Properties predicted by machine learning for real and hypothetical materials (not first-principles results):

Formula  Symmetry  Method  Result
Sr3Sc4O9  R3  ML-HSE  electronic permittivity 3.8
KMgSnI2Cl3  Cm  ML-r²SCAN  electronic permittivity by r2SCAN 3.9
boron phosphide (BP)  P63mc  ML-r²SCAN  electronic permittivity 9
Si2VO6  C2/c  ML-HSE  electronic permittivity 3.4
YHfTaO6  P312  ML-HSE  electronic permittivity 4.0
LiMgAlO3  Fmm2  ML-HSE  electronic permittivity 2.8
Sr6Al3InP8  P63mc  ML-r²SCAN  electronic permittivity 7.4
BeZn2WN4  I-42m  ML-HSE  electronic permittivity 5.9
Eu2CuH6  P4/n  ML-HSE  electronic permittivity 5.6
Rb6HgTe4  P63mc  ML-r²SCAN  electronic permittivity by r2SCAN 4.2
MgCd3S4  Cm  ML-HSE  electronic permittivity 4.7
FeAl(BO3)2  C2  ML-HSE  electronic permittivity 3.4
KRb2Sr4B3SeO12  P21/c  ML-HSE  electronic permittivity 2.8
Rb2Ca(H2P2O7)2·2H2O  P-1  ML-r2SCAN+U and HSE06  electronic permittivity 2.2
Ag2HfSiO5  R-3m  ML-r²SCAN  electronic permittivity by r2SCAN 4.3
CaGd2B10O19  C2  ML-HSE  electronic permittivity 2.8
AsSbS3  Ima2  ML-r2SCAN and r2SCAN+rVV10  electronic permittivity 7.2
BiIn3Se6  P21/m  ML-HSE  electronic permittivity 10
gallium monoxide (GaO)  I4/mmm  ML-r²SCAN  electronic permittivity by r2SCAN 4.3
CdTcO4Br  C2/m  ML-HSE  electronic permittivity 3.2
Li2Zr2TiTe2O9  R3  ML-r2SCANh  electronic permittivity 4.9
CuBa2SbSe  P63/mmc  ML-r²SCAN  electronic permittivity by r2SCAN 9
Ca2AlSbO6  P21/c  ML-HSE  electronic permittivity 3.5
AcSiAsSe3S2  P212121  ML-r²SCAN  electronic permittivity by r2SCAN 6.3
potassium sodium hexafluorosilicate (KNaSiF6)  Pnma  ML-HSE  electronic permittivity 1.9
BaAl2O4  Ama2  ML-HSE  electronic permittivity 2.7
Ni2O(SeO4)  I41/amd  ML-HSE  electronic permittivity 3.6
Rb2NaCa3GaP4  P21/c  ML-HSE  electronic permittivity 5.6
Rb2PdO2  Immm  ML-HSE  electronic permittivity 3.8
Na3LiNp2N6  C2/m  ML-r²SCAN  electronic permittivity by r2SCAN 7.8
MgCO3·5H2O  P-1  ML-HSE  electronic permittivity 2.2
Zr3AlBi3S12  P63  ML-HSE  electronic permittivity 8